Approximate values from a learned model (not calculations)

With ML-r2SCAN with HSE06's shift, we obtain for germanium lanthanum zirconium oxide glass (La/(Ge+La+Zr) = 0.2, Zr/(Ge+La+Zr) = 0.15) (remark: a learned potential made the glass; this method failed a lab check) an estimated E_g (Tauc) of 5.0 eV.
With ML-r²SCAN, we obtain for AgSb₅O₁₃ (#63) (temperature: 300 K) a k_L (no isotope scattering) of 2.9 W/(m K).
With an ML model of a dielectric-dependent hybrid + SOC, we obtain for the junction between SrSnO₃ and CaSnO₃, strained to GdScO₃ (001) (remark: this method failed a lab check) a conduction band offset ΔE_c (positive if lower in SrSnO₃) of 0.3 eV.
With ML-r²SCAN, we obtain for SmCoAu₂ (#65) a bulk elastic modulus of 110 GPa.
Calculations on the interface between Sc₂Sb and 4H-SiC(0001̄) with ML-r2SCAN with HSE06 band edges (remark: this method failed a lab check) yield a barrier height Φ_Bn of 1.2 eV.
Calculations on Li₄Ce₂Y₂Fe₂Se₁₁ (#2) with ML-r2SCAN+rVV10, quasi-harmonic to first order yield a direction-averaged linear expansion coefficient α_L(300 K) computed with the r2SCAN functional of 17 ×10⁻⁶ K⁻¹.
With ML-r2SCAN, from the Fermi surface, we obtain for ordered ScNi₆As₃.₅P₀.₅ (#123) an average plasma frequency of 3.6 eV.
Calculations on La2CrInCu5TeO8 (P3m1) with ML-r²SCAN yield a bulk elastic modulus of 110 GPa.
Calculations on Zr8H6Cl2HgP4 (P2/c) with ML-r2SCAN+rVV10 yield a modulus of rigidity (G) of 33 GPa.
Calculations on the Sr-terminated SrHfO₃(010)/Zn(0001) interface with ML-r2SCAN+rVV10 with HSE06 band edges yield a barrier height Φ_Bn of 2.4 eV.
Calculations on bismuth in copper at 400 K with ML-r²SCAN yield a grain boundary segregation free energy of -1.0 eV.
Calculations on Se-Te-Ge glass (24 at.% Te and 6 at.% Ge, balance Se) with ML-r²SCAN (remark: a learned potential made the glass) yield an ε_s of 15.